The numbers that follow are not calculations or measurements: all are machine-learned estimates of what the specified method would give. Some random noise has been added.

For substitutional C at the junction of a-Ta0.6Si0.4O2.3 and Si(001) (remark: an idealized interface; a learned potential made the glass), the estimated r2SCAN solute segregation energy (energy with the dopant at its preferred interface site less that with it in the semiconductor) is -0.76 eV.
Estimated r2SCAN puts the interface segregation energy for an extra Zn atom between lattice sites at the buried interface of Mo-covered SiGe(110) (remark: an idealized interface) at -2.2 eV.
In this work, the interface segregation energy (lowest-energy interface site minus semiconductor bulk site) for an interface between Zn and Si(111) containing substitutional P (remark: an idealized interface) at the estimated r2SCAN level is about -1.0 eV.
As for one B atom in place of a host Si atom at the plane of contact between Rh2Sb (relaxed from COD 7222905) and Si(001) (remark: an idealized interface), the segregation energy per dopant atom with estimated r2SCAN comes out at about -0.93 eV.
The segregation energy for one B atom in place of a host Si atom at the junction of HfGe (FeB type) and SiGe(001) (remark: an idealized interface), according to estimated r2SCAN, is about -0.75 eV.
